Surrogate-model predictions for possibly hypothetical materials

| crystal | space group | system | theory | remark | result |
|---|---|---|---|---|---|
| MoCrSi4 | P4/mmm | - | ML-DFT-r2SCAN | - | bulk elastic modulus 218 GPa |
| KxNa1−xSbO3 (x = 0.5)/BaSnxTi1−xO3 (x = 0.25) heterojunction (substrate: AgNbO3(001)) | - | - | an ML model of a dielectric-dependent hybrid + SOC | this method failed a lab check | VBO (first layer − the second layer) -0.62 eV |
| Pr2ZrS5 | Pnma | magnesium at the praseodymium position (Mg_Pr), in the growth limit that most favours this defect | ML-r2SCAN+rVV10 with HSE06 band edges | further charges may be stable | E_form (EF at midgap) 1.14 eV |
| P21/c Pd7Se2(10-1) on Pnma SrTa2O6(100) | - | - | ML-r2SCAN+rVV10 with HSE06 band edges | this method failed a lab check | electron barrier height 1.05 eV |
| ordered Ba0.6Ca0.4CuAg2F6 | P1 | - | ML-DFT-r2SCAN | - | electron effective mass m* 18.4 m_0 |
| SrZrO3/KNbO3 on BiScO3(001) | - | - | an ML model of a dielectric-dependent hybrid + SOC | this method failed a lab check | VBO (first layer − the second layer) -0.61 eV |
| Ti3Sc3Ga | Fd-3m | gallium vacancy migration, path: the easiest | ML-r2SCAN on a learned potential's paths | - | barrier height for migration 1.84 eV |
| Zr6CoRh | I4/mmm | - | ML-DFT-r2SCAN | - | bulk elastic modulus 113 GPa |
| CaDyLaSe4 | P2/m | - | ML-r2SCAN, quasi-harmonic to first order | - | r²SCAN orientation-averaged coefficient of linear thermal expansion at 300 K 11.5 ppm/°C |
| C18H16Ge | C2/c | vacant carbon site (Va_C) | ML-DFT-HSE06 | further charges may be stable | acceptor level (0/−1) above Ev 3.87 eV |
| Na2ZrN2 | P-3m1 | - | ML-DFT-PBEsol | - | E_form -0.74 eV per atom |
| Ba2AgAu3Cd4 | P-4m2 | - | ML-DFT-r2SCAN | - | bulk elastic modulus 55 GPa |
| Te dissolved in Ta at 400 K | - | - | ML-DFT-r2SCAN | - | grain-boundary segregation free energy ΔG_seg -0.97 eV |
| HfPt7Al2 | I4/mmm | - | ML-DFT-r2SCAN | - | modulus of elasticity in shear 87 GPa |
| Ga (010) deposited on BaSO4 (001) | - | - | ML-r2SCAN+rVV10 with HSE06 band edges | - | electron barrier height 4.17 eV |
| amorphous Ge45Y29Ta26 oxide | - | - | an ML model of a learned potential | - | mass density 5.15 g/cm3 |
| 1L GeSe contacted by V (110) | - | - | ML-r2SCAN+rVV10 with HSE06 band edges | this method failed a lab check | electron barrier height 1.02 eV |
| C18H12N2O6(011) slab | P-1 | - | ML-r2SCAN+rVV10 | - | surface energy per unit area 0.16 J/m2 |
| interface between Be3Tl and a-Al2O3 | - | - | ML-DFT-r2SCAN | a learned potential made the glass; this method failed a lab check | metal gate effective work function 3.63 eV |
| 1L PdS2 contacted by ZrN (100) | - | - | ML-r2SCAN+rVV10 with HSE06 band edges | this method failed a lab check | electron barrier height 0.86 eV |
| Ca2AsO3N | Pnma | (011) surface | ML-r2SCAN+D4 | - | surface energy per unit area 1.01 J/m2 |
| non-crystalline Si0.82Zr0.18O1.17N0.55 | - | - | ML-DFT-r2SCAN | a learned potential made the glass | static dielectric constant 7.50 |
| amorphous Si0.8Ho0.2O1.9 on GaN | - | - | ML-r2SCAN with hybrid band edges | a learned potential made the glass; this method failed a lab check; 4f levels left out | electron barrier height 3.54 eV |
| ordered Mg0.5Hg0.25Cd0.25Se | I-42m | indium at the cadmium position (In_Cd) | ML-DFT-HSE06 | further charges may be stable | donor level (+1/0) above Ev 2.00 eV |
| Zr2ON2 | C2/m | vacant oxygen site (Va_O) | ML-DD-RSH-CAM | further charges may be stable | donor level (+1/0) above Ev 2.61 eV |
| amorphous Al75B14Si11 oxide | - | - | ML-DFT-r2SCAN | a learned potential made the glass | static dielectric constant 7.28 |
| Ta3Ga2 | P4/mbm | (201) surface | ML-DFT-r2SCAN | - | work function 4.59 eV |
| Na (110) deposited on rutile-type GeO2 (110) | - | - | ML-r2SCAN+rVV10 | this method failed a lab check | work of interfacial separation per unit area 1.74 J/m2 |
| AlN (11-20) (P63mc) deposited on HfO2 (001) (Pbca), coincidence cell 2 | - | - | ML-r2SCAN+rVV10 with HSE06 band edges | - | VBO (film − the substrate) 1.03 eV |
| non-crystalline Si0.69La0.31O0.74N0.74 | - | - | ML-r2SCAN+rVV10 | a learned potential made the glass | modulus of elasticity in tension 115 GPa |
| Zn11Pt17Rh7 | P-6m2 | (10-10) surface | ML-RPBE | - | H adsorption energy (RPBE) -0.47 eV |
| SiGe (110) with a Mo3Ga overlayer | - | - | ML-DFT-r2SCAN | - | interfacial energy 1.21 J/m2 |